Surrogate-model predictions for possibly hypothetical materials (not simulated directly)

Q: What does ML-hybrid DFT (HSE06) give for C22H22O4 (P-1, triclinic)?
A: The predicted electronic band gap is 3.53 eV.

Q: What does ML-r²SCAN+U+rVV10 give for F6InU (Fm-3m, cubic)?
A: The K0 is 38.9 GPa.

Q: What does an ML model of a dielectric-dependent hybrid + SOC give for the β-(Al0.75Ga0.25)2O3–β-(Al0.375Ga0.625)2O3 heterointerface, (001) orientation, at the in-plane lattice constant of β-Al0.75In0.5Ga0.75O3 (remark: this method failed a lab check)?
A: The conduction band discontinuity ΔEc (positive if higher in the second layer) is -0.62 eV.

Task: estimate the ML-DFT (r2SCAN) result for Rh with Ru in solid solution (850 K).
Answer: Gibbs energy of GB segregation -0.10 eV

Q: What does ML-DFT (r2SCAN) give for amorphous SiO2/HfO2 with an oxide layer of 75% Sn and 25% Ga (remark: a learned potential made the glass; this method failed a lab check; the HfO2 is largely crystalline)?
A: The Vth shift is 0.019 V.

Task: estimate the ML-hybrid DFT (HSE06) result for F4HgK2 (I4_1/amd, tetragonal).
Answer: predicted electronic band gap 4.09 eV

Q: What does ML-r²SCAN+U give for CaCoF6Li (P2_1/c, monoclinic)?
A: The mh* is 31.2 mₑ.

Q: What does ML-DFT (r2SCAN) give for a (1 0 0)-oriented Cl2Mg surface (P4/nmm, tetragonal)?
A: The IP is 8.12 eV.

Task: estimate the ML-HSE06 + SOC result for In0.5Al0.5As/In0.8125Al0.1875As0.875P0.125 on InP(001) (remark: this method failed a lab check).
Answer: valence band discontinuity ΔEv (positive if higher in the first layer) -0.19 eV

Q: What does ML-RPBE give for a (0 3 1)-oriented BeCoHo surface (Imma, orthorhombic)?
A: The energy of carbon adsorption with the revised Perdew–Burke–Ernzerhof (RPBE) functional is 1.24 eV.

Task: estimate the ML-r²SCAN+rVV10 result for amorphous Ge49Mo32Se19 (remark: a learned potential made the glass).
Answer: mass density 6.68 g cm⁻³

Q: What does ML-DFT (r2SCAN) give for a-HfSiO4 covered by CaTa (remark: a learned potential made the glass)?
A: The work of separation W_sep without relaxation is 2.53 J/m2.

Task: estimate the ML-DFT (r2SCAN) result for BGa3N4 (Cm, monoclinic).
Answer: average lattice thermal conductivity κL at room temperature without isotope scattering (Boltzmann transport equation, r2SCAN) 56 W/(m K)

Q: What does ML-hybrid DFT (HSE06) give for InSnSr (Cmcm, orthorhombic)?
A: The predicted electronic band gap is 0.00 eV.

Q: What does ML-r²SCAN+rVV10 give for Ge5HfS4 (I4/mmm, tetragonal)?
A: The predicted electronic band gap is 0.00 eV.

Q: What does ML-DFT (r2SCAN) give for C2InSc4Se (P3m1, trigonal)?
A: The K0 is 96 GPa.